ML estimates for real and hypothetical materials:

a-Hf₄P₄₇S₄₉ by ML-r²SCAN+rVV10 (remark: a learned potential made the glass) => average CN 3
CdTe (F-43m), In on Cd's site by ML-HSE06 (remark: further charges may be stable) => donor level (0/1+) below E_c 0.0 eV
monoclinic TbIn₂Ge (P2₁/m, no. 11) by ML-r2SCAN => ρλ product along the best axis 16 ×10⁻¹⁶ Ω m²
orthorhombic Sr₂As₄AuCO₁₁ (Cmc2₁, no. 36) by ML-r²SCAN and HSE06 => phonon contribution to the static permittivity 5
rhombohedral Hf₃CS₃ (R3m, no. 160) by ML-r²SCAN+rVV10 => negative ratio of transverse to axial strain 0.22
orthorhombic CaMgPt₄ (Immm, no. 71) by ML-r2SCAN => C_abs/V of a small sphere in water (400–700 nm) 17 μm²/μm³
tetragonal AuAg₅Zn₄ (P4/mmm, no. 123) by ML-r2SCAN => width of the hyperbolic region 0.00 eV
monoclinic KHfBP₂O₈ (C2/c, no. 15) by ML-r2SCAN => universal anisotropy 1.7